These calculated values have been blurred a little, so none is exact.

Note on S replacing O complexed with W replacing Hf in monoclinic hafnium(IV) oxide (P21/c) (remark: some electrons of S_O–W_Hf(-3) may be the host's own; a level of S_O–W_Hf may be missing): metastable transition level above valence band (-2/-3) with approximate hybrid DFT (HSE06) is about 5.04 eV.
Result for F on O's site next to a vacancy of O in wurtzite ZnO (P63mc), approximate hybrid DFT (HSE06) level, metastable transition level below conduction band (+2/+1): 1.5 eV.
The value we adopt for the approximate DFT (r2SCAN) energy relative to the main interface site (in place of Al, in the interior of AlAs) of interfacial Si occupying Al or Ga lattice sites in the AlAs/GaAs(001) heterostructure (1.56×10¹⁴ per cm²) is 0.0 eV.
With exchange and correlation described by approximate hybrid DFT (HSE06), the binding energy (positive if they attract) (between neutral defects) for Cl replacing O complexed with In replacing Ga in beta-gallium sesquioxide is 0.53 eV.
The approximate DFT (r2SCAN) functional places the transition level above valence band (+1/0) for Li replacing Al complexed with O replacing N in wurtzite aluminium nitride (P63mc) at 0.52 eV.
